A fitted model's guesses for real and hypothetical materials (not calculations).

1. monoclinic BiVO₄(010)/Si(100), coincidence cell 2: ML-r2SCAN+rVV10 (remark: this method failed a lab check) interfacial work of separation 1.77 J m-2
2. P42/mnm MgF2(101) on P63/mmc Co(0001): ML-r2SCAN+rVV10 (remark: this method failed a lab check) interfacial work of separation 0.92 J m-2
3. In(110)/BaNb₂O₆(010): ML-r2SCAN+rVV10 (remark: this method failed a lab check) interfacial work of separation 0.52 J m-2
4. P213 PdGa(111) on P3221 SiO2(01-11): ML-r2SCAN+rVV10 (remark: this method failed a lab check) interfacial work of separation 1.34 J m-2
5. AlF₃(10-11)/AlSb(110): ML-r2SCAN+rVV10 (remark: this method failed a lab check) interfacial work of separation 0.84 J m-2
6. P-3m1 HfTe2(0001) on P-43m Cu3NbS4(100): ML-r2SCAN+rVV10 (remark: this method failed a lab check) interfacial work of separation 0.52 J m-2
7. TiAl(101)/Pd(100): ML-r2SCAN+rVV10 (remark: this method failed a lab check) interfacial work of separation 5.41 J m-2
8. MgAl₂O₄(110)/SiC(100) (F-43m): ML-r2SCAN+rVV10 (remark: this method failed a lab check) interfacial work of separation 2.77 J m-2
9. BaO₂(001)/WS₂(0001): ML-r2SCAN+rVV10 (remark: this method failed a lab check) interfacial work of separation 0.36 J m-2
10. Zr₅Si₃(10-10)/Pd₃B(010): ML-r2SCAN+rVV10 (remark: this method failed a lab check) interfacial work of separation 4.20 J m-2
11. Fm-3m NdTe(100) on P6/mmm BaAg5(10-10): ML-r2SCAN+rVV10 (remark: this method failed a lab check) interfacial work of separation 1.18 J m-2
12. Hf₃AlN(001)/LiI(100): ML-r2SCAN+rVV10 (remark: this method failed a lab check) interfacial work of separation 0.70 J m-2